Machine-learning estimates, not calculations

Calculations on the (Va<sub>O</sub>–Li<sub>Hf</sub>) defect complex in polar orthorhombic hafnium(IV) oxide (space group Pca2<sub>1</sub>) with surrogate HSE yield a complex binding energy (Li<sub>Hf</sub><sup>0</sup> + Va<sub>O</sub><sup>2+</sup> -> (Li<sub>Hf</sub>–Va<sub>O</sub>)<sup>2+</sup>, > 0 is attractive) of 1.37 eV.